Machine-learning estimates, not calculations

4H-SiC [P63mc], S–Cl defect pair (S_Si–Cl_C) by ML-predicted HSE06 => pair binding energy (positive if bound) for (Cl_C-S_Si)^+2 formed from Cl_C^+1 + S_Si^+1 1.96 eV